# Output of a DFT surrogate for possibly hypothetical materials (not calculations)

Q: What does ML-r2SCAN, quasi-harmonic to first order give for YWO₃N [P4₁]?
A: The mean linear thermal expansion at 300 K by r2SCAN is 6.9 10⁻⁶/K.

Task: estimate the ML-HSE06 + SOC result for the junction between indium arsenide and In₀.₅₆₂₅Ga₀.₄₃₇₅As₀.₁₂₅P₀.₈₇₅, (001) orientation, at the in-plane lattice constant of AlP (remark: this method failed a lab check).
Answer: hole barrier from the first layer into the second 0.71 eV

Task: estimate the ML-r2SCAN+rVV10 with HSE06 band edges result for tantalum (110)/indium oxide (0001) (corundum structure).
Answer: electron barrier -0.74 eV

Task: estimate the ML-r2SCAN+rVV10 result for LuAuN₂(10-14) surface [R-3m].
Answer: ionization energy 4.55 eV